| compound | space group | method | result |
|---|---|---|---|
| CrInBr₃ | P2₁/c, monoclinic | ML-r2SCAN+U+rVV10 | m_e* 2.8 m_e |
| CeO₂(111) (Fm3̄m)/ZnS(0001)B (P6₃mc) [4H polytype] junction, coincidence cell 2 | - | ML-r2SCAN+rVV10 with HSE06 band edges | VBM of CeO₂ relative to ZnS -1.28 eV |